Approximate values: calculated results with some random noise added.

Here the electron Schottky barrier shift Δφ_Bn for a-Ti0.33Si0.67/Si contact sample 1 with interstitial Sn in the film (site 1, neighbors: 2 Ti, 8 Si) is given by approximate r²SCAN (Ansatz, on VASP's structure, spin orbit: False) as -0.20 eV.
Density functional theory with approximate HSE06 + spin-orbit coupling puts the electron Schottky barrier shift Δφ_Bn for As for Si in plane 4 (site 1, with 2 Ge and 2 Si as neighbours) at a contact of amorphous Ti0.50(Si,Ge)0.50 on Si0.5Ge0.5, wide sample 3 at -0.3 eV.
Approximate r²SCAN (VASP, relaxed) | a-Ti0.50Si0.50/Si contact sample 22 with interstitial P in the film (site 3, neighbors: 1 Ti, 6 Si) | electron Schottky barrier shift Δφ_Bn | -0.12 eV
The electron Schottky barrier shift Δφ_Bn obtained with approximate r²SCAN (VASP, relaxed) for the P-for-Si substitution at plane 2, site 4 (4-fold coordinated by Si) in a-Pt0.50Si0.50-on-Si contact sample 2 is about -0.41 eV.
Next is substitutional As on Ge site 5 (3 Ti, 2 Ge and 1 Si neighbors) in the amorphous Ti0.33(Si,Ge)0.67 contact film on Si0.5Ge0.5 (sample 4), where approximate HSE06 + spin-orbit coupling puts the electron Schottky barrier shift Δφ_Bn at -0.09 eV.
We report the approximate r²SCAN (VASP, relaxed) electron Schottky barrier shift Δφ_Bn for Ga for Si in plane 4 (site 4, with 4 Si as neighbours) at a contact of amorphous Ti0.50Si0.50 on Si, sample 7 as 0.61 eV.
The electron Schottky barrier shift Δφ_Bn for the As-for-Si substitution at plane 2, site 1 (4-fold coordinated by Si) in a-Ni0.50Si0.50-on-Si contact sample 3, according to approximate r²SCAN (VASP, relaxed), is about -0.66 eV.
When the Ga-for-Si substitution at plane 2, site 1 (4-fold coordinated by Si) in a-Ti0.50Si0.50-on-Si contact sample 10 is treated with approximate r²SCAN (VASP, relaxed), the electron Schottky barrier shift Δφ_Bn is about 0.27 eV.
Approximate r²SCAN (Ansatz, on VASP's structure) | B_Si at the a-Co0.50Si0.50/Si contact (sample 1, plane 1, site 1, neighbours: 3 Co, 2 Si) | electron Schottky barrier shift Δφ_Bn | about 0.0 eV
Approximate r²SCAN (VASP, relaxed) electron Schottky barrier shift Δφ_Bn for Se for Si in plane 4 (site 2, with 3 Ge and 1 Si as neighbours) at a contact of amorphous Ti0.33(Si,Ge)0.67 on Si0.5Ge0.5, sample 4: -0.3 eV.
With the approximate HSE06 + spin-orbit coupling functional, the electron Schottky barrier shift Δφ_Bn for Sn-doped a-Ti0.33(Si,Ge)0.67/Si0.5Ge0.5 contact sample 4 (dopant on Si site 1, plane 4, coordination: 1 Ge + 3 Si) works out to about 0.1 eV.
Property: electron Schottky barrier shift Δφ_Bn; system: a-Ti0.50Si0.50/Si contact sample #1 with Si-site Ga in the film (site #5, neighbors 5 × Ti, 3 × Si); approximate HSE06 + spin-orbit coupling value: about -0.06 eV.
Applied to a-Ti0.50Si0.50/Si contact sample #21 with Si-site Se in the film (site #10, neighbors 7 × Ti, 2 × Si), approximate r²SCAN (VASP, relaxed) gives the electron Schottky barrier shift Δφ_Bn as about 0.01 eV.
